Compound & Functional & Remark & Conduction band step from the first layer to the second layer [eV] \\
\hline
interface of GaAs with In0.375Al0.625As0.9375P0.0625 (substrate: In0.5625Al0.4375P(001)) & ML-HSE06+SOC & this method failed a lab check & 0.34 \\
GaSb/In0.3125Al0.6875As0.75Sb0.25 on GaSb(001) & ML-HSE06+SOC & this method failed a lab check & -0.03 \\
AlP0.875Sb0.125/GaP on AlP0.75Sb0.25(001) & ML-HSE06+SOC & this method failed a lab check & 0.28 \\
interface of In0.5Al0.1875Ga0.3125As with InxGa1−xAs (x = 0.25) (substrate: InP(001)) & ML-HSE06+SOC & this method failed a lab check & -0.12 \\